Surrogate-model predictions

Crystal & Case & Theory & Result \\
\hline
wurtzite GaN & interstitial H and Y substituting for Ga side by side & ML-predicted HSE06 & binding energy (positive if they attract) (Y_Ga(0) + H_i(-1) → Y_Ga–H_i(-1)) 0.55 eV \\
monoclinic HfO2 & substitutional Ta on the Hf site in the first coordination shell of an extra Fe atom between lattice sites & surrogate HSE06 & fixed-charge binding energy (q = -1) 0.48 eV \\